Machine-learning estimates, not calculations

We ran ML-DFT-HSE06 on a Sr–Ga defect pair (Sr_{Al}–Ga_{O}) in α-Al₂O₃ in R-3c, rhombohedral and found that its E_bind for (Ga_{O}-Sr_{Al}) (q = +2) from Ga_{O} (q = +3) + Sr_{Al} (q = -1) (positive = bound) is 2.81 eV.
When a Se–Al defect pair (Se_{O}–Al_{Hf}) in monoclinic HfO₂ in P2₁/c, monoclinic is calculated with ML-estimated DFT-HSE06, the E_bind for (Al_{Hf}-Se_{O}) (q = -1) from Al_{Hf} (q = -1) + Se_{O} (q = 0) (positive = bound) is 1.36 eV.
When vanadium diffusing interstitially in β-Ga₂O₃ (2+ charge state) is calculated with ML-predicted DFT-r2SCAN, the migration barrier is 0.94 eV.
When Ti on Si's site next to Ti on Si's site in 4H-SiC in P63mc is calculated with ML-predicted DFT-HSE06, the E_bind for (Ti_{Si}-Ti_{Si}) (q = 0) from Ti_{Si} (q = 0) + Ti_{Si} (q = 0) (positive = bound) is 0.11 eV.
We ran ML-predicted DFT-HSE06 on a vacancy–La defect pair (Va_{Zr}–La_{Zr}) in HfZrO₄ (hafnium zirconium oxide) in Pc, monoclinic (chemically ordered alloy) and found that its E_bind for (La_{Zr}-Va_{Zr}) (q = +1) from La_{Zr} (q = +1) + Va_{Zr} (q = 0) (positive = bound) is 1.44 eV.
When an In–Be defect pair (In_{Mg}–Be_{Mg}) in B1 MgO is calculated with ML-estimated DFT-HSE06, the E_bind for neutral pair from neutral constituents (positive = bound) is 0.51 eV.
When Va_{Ca}-mediated Sb_{Ca} diffusion in fluorite-type CaF₂ (1- charge state) is calculated with surrogate DFT-HSE06, the migration barrier is 2.09 eV.
We ran ML-DFT-HSE06 on a Li–Cl defect pair (Liᵢ–Clᵢ) in wurtzite AlN (remark: shallow levels aren't counted) and found that its (2+/+) thermodynamic transition level above the valence band edge is 2.58 eV.
We ran ML-DFT-HSE06 on a Lu–Li defect pair (Lu_{Y}–Li_{Y}) in cubic Y₂O₃ in Ia-3, cubic and found that its E_bind for (Li_{Y}-Lu_{Y}) (q = +1) from Li_{Y} (q = +1) + Lu_{Y} (q = 0) (positive = bound) is 0.31 eV.
When a N–Ba defect pair (N_{O}–Ba_{Zn}) in zincite (ZnO) is calculated with estimated DFT-HSE06 (remark: shallow levels aren't counted), the (3+/0) thermodynamic transition level below the conduction band edge is 1.88 eV.
We ran surrogate DFT-HSE06 on a Ni–Lu defect pair (Ni_{La}–Lu_{La}) in hexagonal La₂O₃ in P-3m1, trigonal and found that its E_bind for (Lu_{La}-Ni_{La}) (q = +2) from Lu_{La} (q = +1) + Ni_{La} (q = +1) (positive = bound) is 0.33 eV.
We ran estimated DFT-HSE06 on As on Si's site next to Ti on Si's site in Si2N2O in Cmc21 and found that its E_bind for (As_{Si}-Ti_{Si}) (q = -2) from As_{Si} (q = -1) + Ti_{Si} (q = -1) (positive = bound) is -0.22 eV.
We ran estimated DFT-HSE06 on a F–Sr defect pair (Fᵢ–Sr_{Ga}) in CuAu-I ordered InGaAs₂ in P-4m2, tetragonal (chemically ordered alloy) (remark: shallow levels aren't counted) and found that its (0/-) thermodynamic transition level below the conduction band edge is 0.28 eV.
We ran ML-estimated DFT-HSE06 on a Li–Cu defect pair (Liᵢ–Cuᵢ) in low quartz (SiO₂) and found that its E_bind for (Cuᵢ-Liᵢ) (q = -2) from Cuᵢ (q = -1) + Liᵢ (q = -1) (positive = bound) is -0.05 eV.
We ran ML-estimated DFT-HSE06 on Ge diffusing interstitially in zircon-type HfSiO₄ (2- charge state) and found that its migration barrier is 0.78 eV.
We ran ML-DFT-HSE06 on Sb diffusing interstitially in zinc-blende AlAs (1- charge state) and found that its migration barrier is 1.08 eV.
We ran surrogate DFT-HSE06 on Ta on W's site next to Zn on W's site in 2H-WSe2 in P63/mmc and found that its E_bind for EF at midgap (positive = bound) is -0.24 eV.
We ran ML-estimated DFT-HSE06 on an O–Cr defect pair (O_{C}–Cr_{C}) in C in Fd-3m, cubic (remark: shallow levels aren't counted) and found that its (-/2-) thermodynamic transition level above the valence band edge is 4.85 eV.
We ran ML-DFT-HSE06 on Ga on O's site next to Ga on Zn's site in InGaZnO4 in P2/m (an ordered alloy) and found that its E_bind for neutral pair from neutral constituents (positive = bound) is 1.78 eV.
We ran ML-DFT-HSE06 on a Ta–P defect pair (Ta_{Zr}–P_{Zr}) in monoclinic ZrO₂ and found that its E_bind for EF at midgap (positive = bound) is 0.19 eV.
When interstitial Na next to interstitial Ni in α-quartz GeO2 in P3121 is calculated with surrogate DFT-HSE06, the E_bind for neutral pair from neutral constituents (positive = bound) is 0.41 eV.
We ran ML-estimated DFT-r2SCAN on Ga migration by the interstitial mechanism in In2O3 in Ia-3 (bixbyite, charge +3) and found that its migration barrier is 1.06 eV.
We ran ML-predicted DFT-HSE06 on C on N's site next to Ca on Ga's site in wurtzite GaN in P63mc (remark: shallow levels aren't counted) and found that its (4+/2+) thermodynamic transition level above the valence band edge is 0.62 eV.
We ran estimated DFT-r2SCAN on Y diffusing interstitially in rutile SnO₂ (3+ charge state) and found that its migration barrier is 1 eV.
When an O–Li defect pair (Oᵢ–Liᵢ) in diamond-cubic Ge is calculated with ML-predicted DFT-HSE06, the E_bind for neutral pair from neutral constituents (positive = bound) is 0.38 eV.
When Br migration by the interstitial mechanism in Cu2O in Pn-3m (cuprite, charge -1) is calculated with ML-predicted DFT-HSE06, the migration barrier is 0.26 eV.
When a Zr–Sb defect pair (Zr_{Ga}–Sb_{Ga}) in zinc-blende GaAs in F-43m, cubic is calculated with ML-DFT-HSE06, the E_bind for EF at midgap (positive = bound) is -0.55 eV.
When As diffusing interstitially in β-Si₃N₄ (3+ charge state) is calculated with estimated DFT-HSE06, the migration barrier is 0.34 eV.
We ran ML-estimated DFT-HSE06 on a N–B defect pair (Nᵢ–B_{Si}) in c-Si and found that its E_bind for (B_{Si}-Nᵢ) (q = 0) from B_{Si} (q = -1) + Nᵢ (q = +1) (positive = bound) is 1.24 eV.